Surrogate-model predictions (not calculations):

an ML model of a learned potential run on amorphous Sb80La17Sr3 oxynitride with 12% N finished: density (d) = 5.17 g/cm3
ML-DD-RSH-CAM run on K2Mo2W2O13 in C2/c, no. 15, Ba_K (remark: further charges may be stable) finished: (0/+1) donor level above the valence band = 4.66 eV
ML-r2SCAN run on a-In65Zr30Sb5 (remark: a learned potential made the glass) finished: total dielectric constant (electronic + ionic) = 19.5
ML-r2SCAN run on MgNi2In in Fm-3m, (111) surface finished: E_surf = 1.49 J/m²
ML-r2SCAN run on amorphous B48Ta21P15Si16 (remark: a learned potential made the glass) finished: mass per unit volume = 7.65 g/cm3
ML-r²SCAN+rVV10 run on Hf3Sc2SiP7 in P-3m1, no. 164 finished: plasma frequency = 3.10 eV
ML-r2SCAN run on ScGa4Si4Pt12 in C2/m finished: formation energy per atom = -0.76 eV atom⁻¹
ML-r2SCAN run on Sr2Mg2InAgPd2 in P-6m2 finished: predicted VBM–CBM gap = 0.00 eV
ML-HSE06+SOC run on In0.3125Al0.6875As0.5P0.5–In0.75Al0.25As0.0625P0.9375 heterointerface on AlAs0.4375P0.5625(001) (remark: this method failed a lab check) finished: VBM of In0.3125Al0.6875As0.5P0.5 relative to In0.75Al0.25As0.0625P0.9375 = -0.06 eV
ML-r2SCAN run on Ba4Mg4Al6GaSb13 in P21/m, no. 11 finished: me* = 0.44 m_0
ML-r²SCAN+rVV10 run on Cs4SnGeS6 in Cmcm, no. 63 finished: isotopically pure average lattice thermal conductivity at room temperature (r2SCAN, BTE) = 0.40 W/(m·K)
ML-r²SCAN+rVV10 run on glassy (TiO2)0.55(PbO)0.45 (remark: a learned potential made the glass) finished: mass per unit volume = 6.31 g/cm3
ML-r²SCAN+rVV10 run on orthorhombic Al4CO4 (010)/rhombohedral MoS2 (0001) interface (remark: this method failed a lab check) finished: work of separation per unit area = 0.22 J/m²
ML-r²SCAN+D3 run on amorphous Ge37Si24Sb4Te35 (remark: a learned potential made the glass) finished: predicted band gap excluding tail states = 1.12 eV
ML-HSE06 run on CaP2O6 in Cc, no. 9, F_O (remark: further charges may be stable) finished: (0/+1) donor level above the valence band = 4.64 eV
ML-r²SCAN with HSE06's shift run on glassy Sn22Te50S28 (remark: a learned potential made the glass; this method failed a lab check) finished: predicted Tauc band gap = 0.53 eV
ML-r²SCAN+rVV10 with HSE06 band edges run on HgCd3Te4 in P-43m, no. 215, Li_Hg (remark: further charges may be stable) finished: (-1/0) acceptor level above the valence band = 0.04 eV
ML-HSE06 run on Li5FeN4 in Pmmn, no. 59 finished: predicted VBM–CBM gap = 0.85 eV
ML-r2SCAN run on Ga2MoO6 in Cmc21, no. 36, (103) slab finished: ionization energy = 7.66 eV
ML-r²SCAN with HSE06 band edges run on Os/AlGaN2 (0001) (remark: this method failed a lab check) finished: n-type Schottky barrier = 2.65 eV
ML-r2SCAN run on Pt3Pb in P63/mmc, no. 194 (remark: without LO-TO splitting) finished: highest phonon wavenumber at q = 0 (without LO–TO splitting) = 180 cm⁻¹
ML-r2SCAN run on Cd2OSe in Pna21, temperature: 300 finished: isotopically pure average lattice thermal conductivity at room temperature (r2SCAN, BTE) = 2.31 W/(m·K)
ML-r²SCAN+rVV10 run on glassy Al0.59Hf0.31Si0.1O1.019N0.458 (remark: a learned potential made the glass) finished: per-atom formation energy = -2.71 eV atom⁻¹
ML-r2SCAN run on La2Ir4CuP3 in P-4m2, no. 115, (100) slab finished: electron work function = 3.87 eV